Estimates from a network trained on simulations (not calculations).

Task: estimate the ML-r2SCAN result for Cd₂NiBa in Cmcm.
Answer: average sound velocity 1.90 km s⁻¹

Q: What does ML-r2SCAN+rVV10 give for AuPd₂Te₆ in P-31m?
A: The predicted electronic band gap Eg with SOC included is 0.00 eV.

Task: estimate the ML-r2SCAN+U shifted to the HSE06 gap result for MoNiVTiO₈ in F-43m.
Answer: RI at 589 nm 2.57

Q: What does ML-r2SCAN give for GaInCuF₆ in P312?
A: The average ħω_LO is 26.8 meV.

Task: estimate the ML-r2SCAN result for IrPt₃B₇ in Cmcm.
Answer: volume-specific absorption cross-section σ_abs/V of a small sphere in H₂O (400–700 nm) 12.5 μm²/μm³

Task: estimate the ML-r2SCAN+rVV10 result for SnInAgSe₄ in Imma.
Answer: predicted lowest direct energy gap with spin–orbit effects 0.25 eV

Q: What does ML-r2SCAN give for Pd₂IrY in Immm?
A: The solar absorptance at zero transmittance is 41.2 %.

Task: estimate the ML-r2SCAN+rVV10 result for Pt₂HfSe₆ in C2/m.
Answer: vib. free energy (200 K) 3.7 meV atom⁻¹

Task: estimate the ML-r2SCAN+rVV10 result for Sn₂Mg₅ in P2₁/c.
Answer: average sound velocity 2.60 km s⁻¹

Task: estimate the ML-HSE06 result for U₃SrRb₄O₁₂ in Im-3m.
Answer: calculated density 6.56 g/cm3

Task: estimate the ML-HSE06 result for AgGaMn₂Y₅Se₆S₃ in R-3.
Answer: predicted smallest direct band-gap energy Eg,dir 2.07 eV

Task: estimate the ML-r2SCAN result for Be16Ga2NiO20 in Cc.
Answer: μ0M 0.054 T

Task: estimate the ML-r2SCAN+U result for LaCu3O6 in P-3m1 (at 300 K).
Answer: median τ of heat-carrying phonons 10.5 ps

Task: estimate the ML-r2SCAN result for CoY₂Ge₄Si₂ in I4/mmm.
Answer: product of resistivity and electron mean free path along the least favourable axis 34.8 ×10⁻¹⁶ Ω m²

Q: What does ML-r2SCAN give for Al₃Au₂BiZrHf₂ in Amm2?
A: The absorptive part ε2 of the interband dielectric function averaged from 800 to 2500 nm is 36.6.

Task: estimate the ML-r2SCAN shifted to the HSE06 gap+SOC result for Sn₂BiYO₇ in Imma.
Answer: direct absorption edge (α = 1 μm⁻¹) 4.07 eV